README: all listed values are machine-learned estimates of what the stated method would give and should not be cited as calculations or measurements. Some random noise has been added.

The incremental binding energy (separate cluster and interstitial minus the combined complex, all neutral) for a single W interstitial added to a dopant-vacancy complex of composition GeV in silicon, according to ML-estimated HSE06, is 3.2 eV.
The relaxed separation work for a film of Pt3Sn(111) on Pd-ended PdCoO2(0001) (delafossite structure) with 7.9 atoms of Mn per square nanometre at the interface (remark: this method has passed no lab check, and failed one on pairs that react), according to ML-estimated r2SCAN+rVV10, is 4.4 J/m2.
The ML-estimated r2SCAN best-site segregation energy (interface minus semiconductor interior) for an interface between TaRh3 (relaxed from COD 1537859) and Si(001) containing an extra B atom between lattice sites (remark: an idealized interface) is about -3.8 eV.
When monolayer WS2 with Br substituting for S sitting right next to an added Mn atom on top of the layer is treated with ML-estimated HSE06, the binding energy (separated minus paired, all defects neutral) is 2.6 eV.
With ML-estimated r2SCAN+rVV10, the relaxed separation work for Rh(111) on baddeleyite-type ZrO2(-111) with 9.0 atoms/nm² of Cl between them (remark: this method failed a lab check: a work of adhesion's change between two substrates) is 0.48 J/m2.
The table lists the ML-estimated r2SCAN segregation energy (final minus initial energy as the dopant leaves the semiconductor interior for the best interface site) for an interface between Mo and Ge(110) containing Zn at a site normally held by Ge (remark: an idealized interface) as -0.88 eV.
ML-estimated r2SCAN | Pd(111)/PtCoO2(11-20) (delafossite structure) with N at 0.22 monolayer coverage between film and substrate (remark: not checked against measurements) | relaxed work of separation (impurity left on the energetically preferred surface) | 2.1 J/m2
We report the ML-estimated HSE06 binding energy (separated minus paired, all defects neutral) for cuprite Cu2O with substitutional P on the O site sitting right next to the Si-on-O substitution as -0.1 eV.
We report the ML-estimated HSE06 defect-pair binding energy (all species neutral, positive for attraction) for an extra N atom between lattice sites as a nearest neighbour of an interstitial Nb atom in ZnS (F-43m) as about 5.27 eV.
What does ML-estimated HSE06 give for the binding energy (neutral pair relative to its separate neutral parts, positive if bound) of P on the Ge sublattice paired with the Mn_Ge substitutional defect at nearest-neighbour distance in Ge (Fd-3m)? about 2.16 eV.
Applied to an extra Mn atom between lattice sites and substitutional Mo on the Ge site in adjacent positions in the germanium lattice, ML-estimated HSE06 gives the neutral-pair binding energy as about 2.26 eV.
